These calculated values have been blurred a little, so none is exact

At the approximate hybrid DFT (HSE06) level, the (Lu$_\text{Hf}$ + Cu$_\text{i}$) complex in monoclinic HfO$_{2}$ (P2$_{1}$/c, no. 14) shows a charge-state transition level (0/1+) referenced to the VBM of 2.72 eV.